Estimated by a model fitted to DFT

estimated hybrid DFT (HSE06) run on 2H-AlN, substitutional tin impurity at the aluminum site complexed with lithium at an interstitial site (Sn_Al–Liᵢ) (remark: shallow levels aren't counted) finished: E(1−/2−) - E_VBM = 5.52 eV
ML-hybrid DFT (HSE06) run on 4H-SiC (P63mc), Cd on C's site next to interstitial Cr (remark: shallow levels aren't counted) finished: acceptor ionization energy (0/1−) = 2.4 eV